Approximate values from a learned model (not simulated directly)

compound & functional & remark & ΔE$_f$ [eV/atom] \\
\hline
glassy Se$_{43}$Sb$_{38}$Te$_{19}$ & ML-r²SCAN+rVV10 & a learned potential made the glass & -0.13 \\
glassy Al$_2$O$_3$-SrO-B$_2$O$_3$ (molar ratio 43.9:48.5:7.6) & ML-r²SCAN+rVV10 & a learned potential made the glass & -3.20 \\
glassy Ta$_2$O$_5$-GeO$_2$-TiO$_2$-ZrO$_2$ (molar ratio 43.9:31.7:15.8:8.6) & ML-r²SCAN+rVV10 & a learned potential made the glass & -2.82 \\
glassy Se$_{59}$Sb$_{28}$S$_{13}$ & ML-r²SCAN+rVV10 & a learned potential made the glass & -0.09 \\
glassy B$_{81}$N$_{19}$ (ρ = 2.943 g/cm³) & ML-r²SCAN+rVV10 & a learned potential made the glass & -0.13 \\
glassy La$_2$O$_3$-Nb$_2$O$_5$-TiO$_2$ (molar ratio 49.1:23.3:27.6) & ML-r²SCAN+rVV10 & a learned potential made the glass & -3.50 \\
glassy AlO$_{0.86}$N$_{0.42}$ & ML-r²SCAN+rVV10 & a learned potential made the glass & -2.55 \\
glassy SiO$_2$-K$_2$O-TiO$_2$ (molar ratio 82.5:13:4.5) & ML-r²SCAN+rVV10 & a learned potential made the glass & -2.90 \\
amorphous Y46Hf29Al14Zn11 oxide & ML-r²SCAN+rVV10 & a learned potential made the glass & -3.55 \\
glassy SiO$_2$-MgO-GeO$_2$ (molar ratio 77:13:10) & ML-r²SCAN+rVV10 & a learned potential made the glass & -2.83 \\
glassy Ta$_2$O$_5$-GeO$_2$ (molar ratio 56.2:43.8) & ML-r²SCAN+rVV10 & a learned potential made the glass & -2.69 \\
amorphous Fe70B18Al12 oxide & ML-r²SCAN+rVV10 & a learned potential made the glass & -2.30 \\
glassy B$_{39}$Se$_{34}$Te$_{27}$ & ML-r²SCAN+rVV10 & a learned potential made the glass & -0.12 \\
glassy ZnO-Ga$_2$O$_3$-SiO$_2$-GeO$_2$ (molar ratio 67.1:15.6:15:2.3) & ML-r²SCAN+rVV10 & a learned potential made the glass & -1.94 \\
amorphous Ge36Si20Te36Se8 & ML-r²SCAN+rVV10 & a learned potential made the glass & 0.05 \\
glassy ZrO$_2$-La$_2$O$_3$-SrO (molar ratio 83.9:7.5:8.6) & ML-r²SCAN+rVV10 & a learned potential made the glass & -3.67 \\
amorphous In62Sr22Sn16 oxide & ML-r²SCAN+rVV10 & a learned potential made the glass & -2.01 \\
amorphous Al59In41 oxynitride with 35% N & ML-r²SCAN+rVV10 & a learned potential made the glass & -1.98 \\
amorphous Ge19In16Se65 & ML-r²SCAN+rVV10 & a learned potential made the glass & -0.33 \\
glassy SiO$_2$-HfO$_2$-SrO-ZrO$_2$ (molar ratio 40:38:11:11) & ML-r²SCAN+rVV10 & a learned potential made the glass & -3.37 \\
amorphous In65Ta35 oxide & ML-r²SCAN+rVV10 & a learned potential made the glass & -2.34 \\
glassy Al$_2$O$_3$-Ta$_2$O$_5$-La$_2$O$_3$ (molar ratio 49:46:5) & ML-r²SCAN+rVV10 & a learned potential made the glass & -3.15 \\
glassy Si$_{27}$Ga$_{26}$S$_{25}$Se$_{22}$ & ML-r²SCAN+rVV10 & a learned potential made the glass & -0.38 \\
glassy SiO$_2$-Y$_2$O$_3$-Al$_2$O$_3$-SrO (molar ratio 77.6:13.5:4.1:4.7) & ML-r²SCAN+rVV10 & a learned potential made the glass & -3.21 \\
glassy TiO$_2$-SiO$_2$-B$_2$O$_3$ (molar ratio 62.6:27.5:9.9) & ML-r²SCAN+rVV10 & a learned potential made the glass & -3.05 \\
glassy Sc$_2$O$_3$-ZrO$_2$ (molar ratio 43.9:56.1) & ML-r²SCAN+rVV10 & a learned potential made the glass & -3.74 \\
glassy Hf$_{0.68}$Al$_{0.32}$O$_{0.94}$N$_{0.6}$ & ML-r²SCAN+rVV10 & a learned potential made the glass & -2.76 \\
glassy Si$_{0.5}$C$_{0.5}$ (ρ = 2.413 g/cm³) & ML-r²SCAN+rVV10 & a learned potential made the glass & 0.30 \\
glassy Zr$_{0.52}$Y$_{0.48}$O$_{0.7}$N$_{0.7}$ & ML-r²SCAN+rVV10 & a learned potential made the glass & -2.69 \\
amorphous Ta86Si14 oxide & ML-r²SCAN+rVV10 & a learned potential made the glass & -3.01 \\
a-Co$_{57}$Zr$_{26}$P$_{14}$Mg$_3$ & ML-r2SCAN & a learned potential made the glass & -0.33 \\
glassy Se$_{38}$Ge$_{23}$As$_{22}$Te$_{17}$ & ML-r²SCAN+rVV10 & a learned potential made the glass & -0.05 \\